Estimated by a model fitted to DFT

Q: What does estimated r2SCAN give for the Br interstitial in charge state +1 in YF3 in Pnma (orthorhombic)?
A: The migration barrier is 0.92 eV.

Q: What does ML-r2SCAN give for the +2 state of W on interstitial sites in GaAs (zinc-blende)?
A: The migration energy is 1.37 eV.

Task: estimate the ML-estimated r2SCAN result for interstitially diffusing As carrying total charge -1 in ZrO2 in P42/nmc (tetragonal).
Answer: activation energy for migration 0.99 eV

Q: What does ML-estimated HSE06 give for the interstitial B atom in the +3 charge state in quartz-type GeO2?
A: The migration barrier is 0.85 eV.

Q: What does ML-estimated HSE06 give for a V_Zn vacancy beside rhenium on the indium site in InGaZnO4 in P2/m (an ordered alloy) (remark: shallow levels aren't counted)?
A: The location of ε(+2/+1) above the valence band edge is 1.74 eV.

Q: What does surrogate r2SCAN give for the 0 state of Ga in interstitial configuration in orthorhombic Si2N2O?
A: The migration barrier is 0.73 eV.

Q: What does ML-predicted HSE06 give for a defect pair of interstitial vanadium and a Lu atom occupying a Hf lattice site in ferroelectric orthorhombic hafnia (remark: shallow levels aren't counted)?
A: The (0/−) CTL above the VBM is 4.39 eV.

Task: estimate the estimated HSE06 result for a single Br atom replacing N adjacent to one Cl atom in an interstitial position in bulk hexagonal BN (remark: shallow levels aren't counted).
Answer: location of ε(+1/-1) above the valence band edge 4.52 eV

Q: What does ML-predicted r2SCAN give for P_int [+1] in AlN in P63mc (wurtzite)?
A: The migration enthalpy is 1.21 eV.

Task: estimate the surrogate HSE06 result for B(i) [+3] in bixbyite Y2O3.
Answer: energy barrier for diffusion (excluding formation) 2.11 eV

Q: What does estimated r2SCAN give for interstitial Lu diffusion in GaSb in F-43m (zinc-blende, charge +3)?
A: The rate-limiting migration barrier is 1.54 eV.

Q: What does surrogate HSE06 give for the Cl_N-Sb_Ga pair in hexagonal GaN?
A: The pair binding energy (Cl_N(0) + Sb_Ga(+2) + e⁻ → Cl_N–Sb_Ga(+1)) is 0.71 eV.

Task: estimate the estimated HSE06 result for the Li interstitial paired with Zn at a site normally held by Si at nearest-neighbour distance in α-quartz SiO2.
Answer: reaction energy gain for Zn_Si(-2) + Li_i(+1) → Zn_Si–Li_i(-1) 2.82 eV

Q: What does ML-HSE06 give for a nearest-neighbor pair of a Te_C substitution and arsenic at a carbon site in diamond (remark: shallow levels aren't counted)?
A: The energy of the 0/-1 transition below the conduction band bottom is 0.7 eV.

Task: estimate the ML-HSE06 hybrid DFT result for a pair made of vanadium in an interstitial position and beryllium incorporated on the cadmium sublattice in zinc-blende CdTe (remark: shallow levels aren't counted).
Answer: (+1/0) CTL above the VBM 1.47 eV

Task: estimate the surrogate HSE06 result for Fe at an interstitial site immediately neighbouring H at an interstitial site in zircon (ZrSiO4) (remark: shallow levels aren't counted).
Answer: transition level for +2/+1 relative to the VBM 3.48 eV